Predictions of a model fitted to DFT for materials that may not exist (not first-principles results):

1. Ba4Ra4MgZnTe10 (space group C2): ML-r2SCAN+SOC spin-splitting coefficient α_VB 0.1317 eV Å
2. rhombohedral Zn2InAl4 (space group No. 166): ML-r2SCAN stiffness coefficient c44 26.6 GPa
3. KBaYS4 (space group P21/m): ML-r2SCAN+rVV10 shifted to the HSE06 gap ideal PCE at 0.5 μm absorber thickness (direct transitions only) 3.1 %
4. hexagonal CoNb3Se8 (space group No. 187): ML-r2SCAN+rVV10 stiffness coefficient c44 8.0 GPa
5. rhombohedral InTaF6 (space group No. 166): ML-r2SCAN and HSE06 position of the strongest infrared absorption band 582 1/cm
6. NdMg2 (space group P6/mmm): ML-r2SCAN (remark: 4f levels left out) estimated E_g (with SOC) 0.00 eV
7. SrPd5(0001) (P6/mmm)/HfO2(110) (Fm-3m), coincidence cell 4: ML-r2SCAN+rVV10 with HSE06 band edges (remark: this method failed a lab check) hole Schottky barrier 2.90 eV
8. In0.1875Ga0.8125Sb/InSb on CdTe(001): ML-HSE06+SOC estimated energy gap of InSb 0.099 eV
9. rhombohedral NCa2Rh7Ni2 (space group No. 166): ML-r2SCAN DOS(E_F) (with SOC) 0.81 per eV per atom
10. monoclinic Ca2Ta2O7 (space group No. 12), 300 K: ML-r2SCAN isochoric heat capacity per unit volume 2.01 MJ/(m³ K)
11. C14 Laves phase EuMg2: ML-r2SCAN+U Curie–Weiss θ -24 K
12. orthorhombic Ca2Y2Al2Ga7Au3 (space group No. 69): ML-r2SCAN electronic DOS at the Fermi energy 0.303 per eV per atom
13. hexagonal SrOGe (space group No. 187): ML-r2SCAN dip reflectance 20.8 %
14. Na2PtH4 (space group I4/mmm): ML-HSE06 estimated minimum direct energy gap 3.55 eV
15. spinel Lu2MgS4, S_{Lu} center: ML-r2SCAN+rVV10 with HSE06 band edges (remark: further charges may be stable) (0/1-) charge transition level below the CBM 1.50 eV
16. Ge3Au7Si4 (space group Pm): ML-r2SCAN ħω_p (intraband, unscreened) 3.97 eV